Surrogate-model predictions

{"formula": "4H-SiC", "case": "Mg_Si substitution next to a Co atom at an interstitial site", "xc": "estimated HSE06", "remark": "shallow levels aren't counted", "(+2/+1) level measured from the valence band maximum [eV]": 0.1}
{"formula": "sapphire (Al2O3)", "case": "Cr interstitial as a nearest neighbour of a single Mg atom replacing Al", "xc": "ML-predicted HSE06", "remark": "shallow levels aren't counted", "ε(+3/+2) referenced to the valence band edge [eV]": 0}
{"formula": "cubic Y2O3", "case": "Cl_O-N_O pair", "xc": "estimated HSE06", "remark": "shallow levels aren't counted", "-1/-2 charge-state transition energy above the VBM [eV]": 5.55}
{"formula": "baddeleyite-type hafnium(IV) oxide", "case": "P incorporated on the O sublattice complexed with the vanadium interstitial", "xc": "estimated HSE", "remark": "shallow levels aren't counted", "charge-state transition level (+4/+2) referenced to the VBM [eV]": 1.76}
{"formula": "wurtzite GaN", "sg": "P63mc", "case": "Zr at a site normally held by Ga and Ti occupying one Ga site on neighbouring sites", "xc": "ML-HSE06", "remark": "shallow levels aren't counted", "+2/+1 thermodynamic level (from VBM) [eV]": 2.33}
{"formula": "β-Ga2O3", "case": "complex of B substituting for Ga and substitutional Cl on the O sublattice", "xc": "surrogate HSE06", "remark": "shallow levels aren't counted", "transition level above valence band (+2/+1) [eV]": 0.13}
{"formula": "tetragonal SrTiO3", "case": "1NN complex of Zr at a site normally held by Ti with Nb at a site normally held by Sr", "xc": "ML-predicted HSE06", "remark": "shallow levels aren't counted", "ε(+3/+2) above the valence band maximum [eV]": 2.32}
{"formula": "ZB GaAs", "case": "N_As substitutional defect as a nearest neighbour of one Zr atom in place of a host Ga atom", "xc": "surrogate HSE06", "remark": "shallow levels aren't counted", "(+1/0) level measured from the valence band maximum [eV]": 1.2}
{"formula": "wurtzite AlN", "sg": "P63mc", "case": "nearest-neighbor pair of a N_i interstitial and Nb replacing an Al atom", "xc": "ML-estimated HSE06", "remark": "shallow levels aren't counted", "+1/0 charge-state transition energy above the VBM [eV]": 3.71}
{"formula": "h-BN", "case": "C-on-B substitution with Si on the N sublattice as its nearest neighbour", "xc": "surrogate HSE06", "remark": "shallow levels aren't counted", "E(+1/0) − E_VBM [eV]": 1.47}
{"formula": "2H-MoS2", "sg": "P63/mmc", "case": "Hf at a site normally held by Mo next to one Mg atom in place of a host Mo atom", "xc": "ML-HSE06", "remark": "shallow levels aren't counted", "transition level above valence band (-2/-3) [eV]": 1.29}
{"formula": "rutile SnO2", "sg": "P42/mnm", "case": "K on Sn's site next to Mg on Sn's site", "xc": "estimated HSE06", "remark": "shallow levels aren't counted", "thermodynamic -3/-4 level above the valence band [eV]": 2.59}
{"formula": "monoclinic ZrO2", "case": "first-neighbour pair formed by P on the Zr sublattice and interstitial N", "xc": "ML-HSE06", "remark": "shallow levels aren't counted", "transition level above valence band (-1/-3) [eV]": 4.6}
{"formula": "diamond cubic Si", "sg": "Fd-3m", "case": "nearest-neighbor pair of a Ni atom at an interstitial site and a Mn_i interstitial", "xc": "ML-HSE06", "remark": "shallow levels aren't counted", "transition level above valence band (+1/0) [eV]": 0.94}
{"formula": "cuprite Cu2O", "case": "complex of one In atom in place of a host Cu atom and one Ga atom in place of a host O atom at nearest-neighbour separation", "xc": "estimated HSE06", "remark": "shallow levels aren't counted", "position of the +2/+1 level above the VBM [eV]": 0.46}
{"formula": "low quartz (SiO2)", "case": "nearest-neighbour configuration of B substituting for Si and one Cr atom in an interstitial position", "xc": "surrogate HSE06", "remark": "shallow levels aren't counted", "+1/0 level relative to the VBM [eV]": 4.25}